monoclinic La6PrGa2Sn3Pt in C2, no. 5 | ML-DFT (r2SCAN) | heat of formation: -0.87 eV/atom
Gd2Mn3Fe6Al8 in C2/m | ML-DFT (r2SCAN) | Drude plasma energy ħΩ_p: 2.31 eV
RaSr4Ca3O14 in P-1 | ML-hybrid DFT (HSE06) | estimated band gap Eg: 4.85 eV
As2O5 in C2/c | ML-hybrid DFT (HSE06) | high-frequency relative permittivity: 3.70